According to ML-DFT-r2SCAN, LiCrTi2N4 (Imma) has a bulk modulus B of 227 GPa.